{"formula": "ZnCdSe (Zn fraction 0.9375)–AlAsP (P fraction 0.125) heterointerface, coherently strained to (001)-oriented GaAs", "xc": "ML-HSE06 with spin–orbit coupling", "remark": "this method failed a lab check", "electron barrier from the first layer into the second [eV]": 0.1}